Properties predicted by machine learning for real and hypothetical materials

## orthorhombic Cs2Pd3USe6 in Fmmm, #69
ML-r2SCAN+rVV10 results
distance to the next valence band of its spin: 0.08 eV

## triclinic Mn6Fe17O32 in P-1, #2
ML-r2SCAN+U results
distance to the next valence band of its spin: 0.02 eV

## triclinic Cu2CoBr4 in P1, #1
ML-r2SCAN+U results
distance to the next valence band of its spin: 0.01 eV

## triclinic SrSmCuOsO6 in P1, #1
ML-DFT (r2SCAN) results
distance to the next valence band of its spin: 0.10 eV

## C16H28CoAs2O8 in P-1
ML-r2SCAN+rVV10 results
distance to the next valence band of its spin: 0.17 eV

## orthorhombic Li2MnSiSe4 in Fdd2, #43
ML-r2SCAN+rVV10 results
distance to the next valence band of its spin: 0.02 eV

## MgGa8Ni7Au5F35 in Immm
ML-r2SCAN+U results
distance to the next valence band of its spin: 0.05 eV

## rhombohedral Cr2(SO4)3 in R-3, #148
ML-r2SCAN+U results
distance to the next valence band of its spin: 0.00 eV

## triclinic InAs3Fe4O12 in P-1, #2
ML-r2SCAN+U results
distance to the next valence band of its spin: 0.04 eV

## K3Mn2I2Cl5 in I4/mmm
ML-r2SCAN+U+rVV10 results
distance to the next valence band of its spin: 0.00 eV

## monoclinic Ge2ScUS6 in P21/c, #14
ML-DFT (r2SCAN) results
distance to the next valence band of its spin: 0.00 eV

## orthorhombic Tl4La3CeS8 in Imm2, #44
ML-r2SCAN+rVV10 results
distance to the next valence band of its spin: 1.32 eV

## BaFeGe4O10 in P21212
ML-r2SCAN+U results
distance to the next valence band of its spin: 0.03 eV

## monoclinic Mo4P7S26O3 in P21, #4
ML-r2SCAN+U results
distance to the next valence band of its spin: 0.01 eV

## triclinic Ba2SrCu2Ni4O15 in P-1, #2
ML-r2SCAN+U results
distance to the next valence band of its spin: 0.04 eV

## orthorhombic BaScFeBiS5 in Pmn21, #31
ML-r2SCAN+U results
distance to the next valence band of its spin: 0.14 eV